Estimated by a model fitted to DFT

Ccce AuSn₄(010)/Pnma TiB(001) / ML-r2SCAN+rVV10 / work of interfacial separation 2.8 J/m^2
Pm-3m CsAu(110) on Cmc21 Ag2GeS3(010) / ML-r2SCAN+rVV10 / work of interfacial separation 0.7 J/m^2
P6₃/mmc La(0001)/Fm3̄m RbBr(110) / ML-r2SCAN+rVV10 (remark: this method failed a lab check: work of separation) / work of interfacial separation 0.5 J/m^2
P6/mmm YB₂(101̄0)/P6₃/mmc SrAgP(0001) / ML-r2SCAN+rVV10 (remark: this method failed a lab check: work of separation) / work of interfacial separation 2.3 J/m^2
P6₃/mmc Cd(0001)/P6̄m2 NbN(101̄2) / ML-r2SCAN+rVV10 / work of interfacial separation 2.4 J/m^2
Cmcm YSi(001)/P3̄m1 Sc₂C(101̄0) / ML-r2SCAN+rVV10 / work of interfacial separation 1.6 J/m^2
Fm3̄m Rb₂O(111)/I222 Ag₂BaSnS₄(100) / ML-r2SCAN+rVV10 / work of interfacial separation 0.3 J/m^2
Pd-terminated PdCoO₂(0001) covered by W(110) / ML-r2SCAN+rVV10 (remark: this method has passed no lab check, and failed one on pairs that react) / work of separation (WoS) 6 J/m^2